Machine-learning estimates, not calculations

Compound; Method; Remark; W_sep [J/m^2]
Pb(001)/PtSi(111) (MnP type) interface; estimated r2SCAN+rVV10; this method has passed no lab check, and failed one on pairs that react; 1.4
P6222 NbGe2(0001) on Fm-3m SrO(100); estimated r2SCAN+rVV10; this method failed a lab check: work of separation; 1
P63/mmc Ho(10-10) on P63/mcm Ti5Si3(10-11); estimated r2SCAN+rVV10; -; 3
Sr3Ti2O7(001) with a CaIn2P2(10-12) overlayer; estimated r2SCAN+rVV10; -; 1
Ru(10-10) with a Co2Si(001) overlayer; estimated r2SCAN+rVV10; -; 4.7
ZrCoBi(110) with a Hf5Te4(100) overlayer; estimated r2SCAN+rVV10; this method failed a lab check: work of separation; 1.6
SrCu2O2(100) with an YGe(111) overlayer; estimated r2SCAN+rVV10; this method failed a lab check: work of separation; 1.4
AgCoO2(0001) with a K3P(10-10) overlayer; estimated r2SCAN+rVV10; -; 2.2
Pr2O2Te(101) with a WSi2(001) overlayer; estimated r2SCAN+rVV10; this method failed a lab check: work of separation; 1.1
ZnTe(110) with an Er(0001) overlayer; estimated r2SCAN+rVV10; this method failed a lab check: work of separation; 1.9
Fm-3m Al(110) on P42/mnm GeO2(100); estimated r2SCAN+rVV10; this method failed a lab check: work of separation; 1.6
P6/mmm MgB2(10-10) on P63/mmc WS2(0001); estimated r2SCAN+rVV10; this method failed a lab check: work of separation; 0.8
P63/mmc PdTe(10-10) on Pnma SrGd2O4(001); estimated r2SCAN+rVV10; this method failed a lab check: work of separation; 0.6
Ba2ZnN2(110) with a Cu(111) overlayer; estimated r2SCAN+rVV10; this method failed a lab check: work of separation; 1.3
NiAl(111) with a SmRh(100) overlayer; estimated r2SCAN+rVV10; -; 4.4
In6S7(001) with a BiTi8O7(010) overlayer; estimated r2SCAN+rVV10; this method failed a lab check: work of separation; 0.9